La3Co4Zn4 (Immm) / ML-r2SCAN meta-GGA / luminous transmittance of a 10 nm thick film 19.5 %
orthorhombic PdCu2Ag (Cmmm) / ML-r2SCAN meta-GGA / luminous transmittance of a 10 nm thick film 31.2 %